Learned estimates of DFT results for known or invented materials (not simulated directly).

Au8 Ca3 Mg3 (Immm, No. 71) | ML-r2SCAN meta-GGA | interband ε2 (5 eV) 4.77
Ir1 Ni16 Sc2 (R3m, No. 160) | ML-r2SCAN meta-GGA | interband ε2 (5 eV) 6.33
Ac1 As1 S1 Zr1 (R3m, No. 160) | ML-r2SCAN meta-GGA | interband ε2 (5 eV) 7.34
Mg4IrAu2 (R-3m) | ML-r2SCAN meta-GGA | interband ε2 (5 eV) 4.15
ordered Mg0.5Zn1.5As (P6/mmm, No. 191) | ML-r2SCAN meta-GGA | interband ε2 (5 eV) 10.7
Sc5SiS5 (C2/m) | ML-r2SCAN+rVV10 | interband ε2 (5 eV) 6.65
Y8Ge3Te5 (R-3m) | ML-r2SCAN+rVV10 | interband ε2 (5 eV) 9.8
Al2 Tm3 Zn2 (Cmmm, No. 65) | ML-r2SCAN meta-GGA | interband ε2 (5 eV) 7.04